Estimates for ideal, clean interfaces

| crystal | theory | remark | work of separation W$_{sep}$ [J/m^2] |
|---|---|---|---|
| Pm-3m NbO(100) on Immm V3B4(110) | ML-estimated r²SCAN+rVV10 | - | 5 |
| K$_2$Te(110)/Sr$_2$NBr(10-14) interface | ML-estimated r²SCAN+rVV10 | - | 0.37 |
| LuMg(110)/ZrAl$_3$(001) interface | ML-estimated r²SCAN+rVV10 | - | 2.61 |
| Pd$_2$Si(10-10)/Zr$_2$Si(101) interface | ML-estimated r²SCAN+rVV10 | - | 3.62 |
| P63/mmc CaIn2P2(10-12) on P212121 ZnO2H2(010) | ML-estimated r²SCAN+rVV10 | - | 1.08 |
| SrCu$_2$O$_2$(101)/CuBSe$_2$(101) interface | ML-estimated r²SCAN+rVV10 | - | 1.34 |
| Cr(110)/BaBiO$_3$(111) interface | ML-estimated r²SCAN+rVV10 | this method failed a lab check: work of separation | 3.76 |
| TiRe(100)/ThSe(100) interface | ML-estimated r²SCAN+rVV10 | - | 2.96 |